Surrogate-model predictions

We ran surrogate DFT-HSE06 on a defect pair of fluorine incorporated on the silicon sublattice and antimony incorporated on the silicon sublattice (F_{Si}–Sb_{Si}) in β-silicon carbide (remark: shallow levels aren't counted) and found that its transition level above valence band (0/-1) is 2.2 eV.